Estimates, from a fitted model

Columns: ML-estimated mean atomic volume [Å³]; ML-estimated formation enthalpy [eV/atom]; ML-estimated melting temperature T_m [kelvins]; ML-estimated thermal conductivity [W m⁻¹ K⁻¹]
Hg₂O₁.₀₁S₀.₉₇Br₀.₀₀₂N₀.₀₀₈Cl₀.₀₁ | 20.2 -0.40 879 0.85
Nb₇Ga₈Fe₃ | 15.31 -0.35 1604 5.4
TiCoSi₀.₂Ge₀.₈ | 13.71 -0.67 1665 3.83
Ba₃Sc₄O₉ (R3) | 14.70 -3.61 2226 2.44
NaSrH4SeS4O2F | 16.59 -1.15 544 0.66
KScBV₂HO₉ (P1̄) | 12.94 -2.61 1190 2.32
Cs2VH12C2OF4 | 12.04 -1.09 508 0.90
Tl₂BiO₃ | 19.91 -0.96 881 1.46